- UEuCa₂O₆ (#14): ML-r2SCAN square root of the mean-square Fermi velocity 0.48 ×10⁵ m/s
- TaCo₂Te₆ (#12): ML-r2SCAN+rVV10 square root of the mean-square Fermi velocity 3.5 ×10⁵ m/s
- Pt₁₅IrAl₄ (#123): ML-r2SCAN square root of the mean-square Fermi velocity 3.0 ×10⁵ m/s
- FeP₅Rh₆ (#65): ML-r2SCAN square root of the mean-square Fermi velocity 3.3 ×10⁵ m/s
- Cu₆Rh₂Ni (#2): ML-r2SCAN square root of the mean-square Fermi velocity 3.1 ×10⁵ m/s
- NiRuSc (#74): ML-r2SCAN square root of the mean-square Fermi velocity 3.5 ×10⁵ m/s
- PdAuCu₂ (#119): ML-r2SCAN square root of the mean-square Fermi velocity 10 ×10⁵ m/s
- In₄Sc₂CaSr (#166): ML-r2SCAN square root of the mean-square Fermi velocity 5.4 ×10⁵ m/s
- SrRu2C2 (Fddd): ML-r2SCAN square root of the mean-square Fermi velocity 4.1 ×10⁵ m/s
- La3Pd2Zn4 (C2/m): ML-r2SCAN square root of the mean-square Fermi velocity 4.3 ×10⁵ m/s
- Au₅Sr₆Ge (#71): ML-r2SCAN square root of the mean-square Fermi velocity 4.8 ×10⁵ m/s
- Au₄Sn₂AlTa₂Ba₂ (#99): ML-r2SCAN square root of the mean-square Fermi velocity 4.1 ×10⁵ m/s
- V₂FeMgN₄ (#63): ML-r2SCAN square root of the mean-square Fermi velocity 2.2 ×10⁵ m/s
- Bi₃Zn₆LaSi (#187): ML-r2SCAN square root of the mean-square Fermi velocity 6.1 ×10⁵ m/s
- HfAu4Ga (Cmmm): ML-r2SCAN square root of the mean-square Fermi velocity 7.7 ×10⁵ m/s
- SnZn₂MgSb₂ (#71): ML-r2SCAN+rVV10 square root of the mean-square Fermi velocity 6.8 ×10⁵ m/s
- Ga₃AgAu₄Zr₂ (#115): ML-r2SCAN square root of the mean-square Fermi velocity 5.3 ×10⁵ m/s
- La₂Ga₄SnSb₃Ir (#99): ML-r2SCAN square root of the mean-square Fermi velocity 6.0 ×10⁵ m/s
- Ba3Ga3Ge2 (Cmcm): ML-r2SCAN square root of the mean-square Fermi velocity 4.1 ×10⁵ m/s
- Ir₂GeBi₂ (#2): ML-r2SCAN square root of the mean-square Fermi velocity 4.5 ×10⁵ m/s
- SrLa2In9 (P4/mmm): ML-r2SCAN square root of the mean-square Fermi velocity 7.4 ×10⁵ m/s
- AlSc₅ZrBa₁₅ (#46): ML-r2SCAN square root of the mean-square Fermi velocity 1.4 ×10⁵ m/s
- Y6Ag5Ge (Immm): ML-r2SCAN square root of the mean-square Fermi velocity 3.6 ×10⁵ m/s
- Np₃Te₄ (#220): ML-r2SCAN+rVV10 square root of the mean-square Fermi velocity 1.9 ×10⁵ m/s